# Values estimated by a neural network for known or invented materials

## Y$_5$Sr$_4$SbSe$_{10}$ [C2/m, monoclinic]
ML-r²SCAN+rVV10 results
shear modulus: 33.5 GPa

## ScCo$_3$Sr$_6$O$_{12}$ [C2, monoclinic]
ML-r²SCAN+U results
shear modulus: 66 GPa